Estimates for ideal, clean interfaces

{"formula": "OsB₂(210) (ruthenium diboride structure) with a Cu(111) overlayer", "xc": "surrogate r2SCAN+rVV10", "remark": "this method has passed no lab check, and failed one on pairs that react", "work of separation (WoS) [J/m2]": 3.2}
{"formula": "CoGa(110)/MgWO₄(010) junction", "xc": "surrogate r2SCAN+rVV10", "remark": "this method failed a lab check: work of separation", "work of interfacial separation [J/m2]": 0.6}
{"formula": "Li(111)/Hf(10-11) junction", "xc": "surrogate r2SCAN+rVV10", "work of interfacial separation [J/m2]": 1.9}
{"formula": "Pd₃Sn(100)/CuAl(10-1) junction", "xc": "surrogate r2SCAN+rVV10", "work of interfacial separation [J/m2]": 4}
{"formula": "InSbS₃(001)/GeSe(100) junction", "xc": "surrogate r2SCAN+rVV10", "work of interfacial separation [J/m2]": 0.3}
{"formula": "Ir₂P(110)/CaGa₂As₂(11-20) junction", "xc": "surrogate r2SCAN+rVV10", "remark": "this method failed a lab check: work of separation", "work of interfacial separation [J/m2]": 2.4}
{"formula": "CaO₂(001)/tetragonal GeO₂(100) junction", "xc": "surrogate r2SCAN+rVV10", "work of interfacial separation [J/m2]": 0.4}
{"formula": "KCl(100)/BeO₂H₂(001) junction", "xc": "surrogate r2SCAN+rVV10", "work of interfacial separation [J/m2]": 0.4}
{"formula": "SnO2-terminated BaSnO₃(001) (cubic perovskite structure) with a CuPd(110) overlayer", "xc": "surrogate r2SCAN+rVV10", "remark": "this method failed a lab check: a work of adhesion's change between two substrates", "work of separation (WoS) [J/m2]": 1.8}
{"formula": "Ni(111)/TiTc(100) junction", "xc": "surrogate r2SCAN+rVV10", "work of interfacial separation [J/m2]": 4.6}
{"formula": "SrF₂(111)/CaH₂(100) junction", "xc": "surrogate r2SCAN+rVV10", "work of interfacial separation [J/m2]": 0.7}
{"formula": "AlTi₄N₃(0001)/Ir₂Si(001) junction", "xc": "surrogate r2SCAN+rVV10", "work of interfacial separation [J/m2]": 5.5}